Rough figures, taken from calculations and perturbed at random.

In approximate r2SCAN+rVV10, the interfacial cleavage energy associated with Pt3Sn(111) on MoB2(01−12) (rhombohedral MoB2 structure) is 3.74 J/m^2.
The work of separation (WoS) for the Ca3BiN (110)/K2Te (110) interface, according to approximate r2SCAN+rVV10, is 0.20 J/m^2.
The entry for Cu (111) on YB6 (111) records the approximate r2SCAN+rVV10 interfacial cleavage energy as about 2.6 J/m^2.
Question: For the ZnSe (110)/MgO (100) interface, what is the work of separation (WoS) in approximate r2SCAN+rVV10? Answer: about 0.07 J/m^2.
In the case of R-3m Bi2Te3(0001) on I41/a SrWO4(001), the work of separation (WoS) from approximate r2SCAN+rVV10 is 0.2 J/m^2.
The approximate r2SCAN+rVV10 number for the work of separation (WoS) of Pnna GeAsSe(001) on F-43m SiC(100) is 2.0 J/m^2.
